# Machine-learning estimates for known or invented materials (not first-principles results)

## Fe1 P1 S2 Se1 [Pm]
ML-r2SCAN+rVV10 results
ΔE<sub>f</sub>: -0.3 eV per atom

## magnesium cadmium telluride MgCdTe<sub>2</sub> [Pmc2<sub>1</sub>], Li-on-Cd substitution (LiCd)
ML-r2SCAN+rVV10 with HSE06 band edges results
remark: further charges may be stable
trap level E<sub>t</sub> − E<sub>v</sub> (0/1-): 0.3 eV

## Sr3Ir2Ga4 [C2/m]
ML-DFT-r2SCAN results
modulus of elasticity in shear: 27 GPa

## ruthenium aluminum silicide Ru<sub>2</sub>AlSi [Fm-3m], (100) surface
ML-RPBE results
H adsorption energy (RPBE): -0.5 eV

## amorphous 70.1TiO<sub>2</sub>–21.4Bi<sub>2</sub>O<sub>3</sub>–8.4La<sub>2</sub>O<sub>3</sub> (mol%)
ML-DFT-r2SCAN results
remark: a learned potential made the glass
DC dielectric constant: 30

## lanthanum titanium oxide LaTiO<sub>3</sub> [Pnma]
ML-DFT-r2SCAN results
α<sub>V</sub>/3 at 300 K: 9 10⁻⁶/K

## manganese niobium fluoride MnNb<sub>2</sub>F<sub>12</sub> [P-1]
ML-r2SCAN+U+rVV10 results
remark: without LO-TO splitting
ω<sub>max</sub>(Γ): 730 cm⁻¹

## cesium cobalt fluoride Cs<sub>2</sub>CoF<sub>6</sub> [Fm-3m]
ML-r2SCAN+U and HSE06 results
ε<sub>s</sub>: 4.7

## Al<sub>0.8125</sub>In<sub>0.1875</sub>As/Ga<sub>0.625</sub>In<sub>0.375</sub>As heterostructure, (110) orientation, at the in-plane lattice constant of ZnSe<sub>0.8125</sub>Te<sub>0.1875</sub>
ML-HSE06 with spin–orbit coupling results
remark: this method failed a lab check
conduction band offset E<sub>c</sub>(second layer) − E<sub>c</sub>(first layer): -0.6 eV

## Cu2 Ge1 Hg1 S4 [I-42m], antisite Hg on the Cu sublattice (HgCu)
ML-DFT-HSE06 results
remark: further charges may be stable
trap level E<sub>t</sub> − E<sub>v</sub> (1+/0): 1.1 eV

## F2 O1 Sb4 Sr8 [I4/mmm]
ML-DFT-r2SCAN results
electronic contribution to the dielectric constant from r2SCAN: 6.7

## amorphous Ta60Se40 oxide
an ML model of a learned potential results
ρ: 5.3 g/cm^3